crystal  symmetry  functional  remark  highest zone-center phonon [cm⁻¹]
LaNaTe2  No. 166  ML-r2SCAN+rVV10  without LO-TO splitting  157